Predictions of a model fitted to DFT for known or invented materials.

When the (0001) O18 Pt1 Sr6 Ti5 surface (P-3, no. 147) is calculated with an ML model of the study of adsorption in HSE06 (starting from r2SCAN's structures), the CO adsorption energy (HSE06) is -0.64 eV.